Surrogate-model predictions

{"compound": "AlSb(110)/RbYS2(10-14)", "method": "ML-r²SCAN+rVV10", "ideal work of separation [J/m^2]": 0.49}
{"compound": "P63/mmc NiAs(10-11) on Pnma GeSe(100)", "method": "ML-r²SCAN+rVV10", "remark": "this method failed a lab check: work of separation", "ideal work of separation [J/m^2]": 1.12}
{"compound": "Rh(111) on NbN(001) (rock salt structure)", "method": "ML-r²SCAN+rVV10", "remark": "this method has passed no lab check, and failed one on pairs that react", "ideal work of separation [J/m^2]": 3.73}
{"compound": "Be(10-11)/NbB2(10-11)", "method": "ML-r²SCAN+rVV10", "ideal work of separation [J/m^2]": 3.23}
{"compound": "Ti3SiC2(0001)/NbTe4(111)", "method": "ML-r²SCAN+rVV10", "ideal work of separation [J/m^2]": 3.01}
{"compound": "Bi2Se3(0001)/LuVO4(100)", "method": "ML-r²SCAN+rVV10", "ideal work of separation [J/m^2]": 0.28}
{"compound": "ThTe(110)/Ag2GeS3(100)", "method": "ML-r²SCAN+rVV10", "remark": "this method failed a lab check: work of separation", "ideal work of separation [J/m^2]": 1.33}
{"compound": "HfGe2(001)/VB2(10-11)", "method": "ML-r²SCAN+rVV10", "ideal work of separation [J/m^2]": 2.37}
{"compound": "SrMg2As2(10-11)/BaMg2Sb2(0001)", "method": "ML-r²SCAN+rVV10", "ideal work of separation [J/m^2]": 0.86}
{"compound": "Cmce Bi2TeO6(110) on R-3m NiCl2(0001)", "method": "ML-r²SCAN+rVV10", "ideal work of separation [J/m^2]": 0.26}
{"compound": "R3m KNO3(11-20) on P21/m Y2S3(10-1)", "method": "ML-r²SCAN+rVV10", "ideal work of separation [J/m^2]": 0.62}
{"compound": "I4/mcm Zr2Si(001) on Pm-3m NbO(100)", "method": "ML-r²SCAN+rVV10", "ideal work of separation [J/m^2]": 4.3}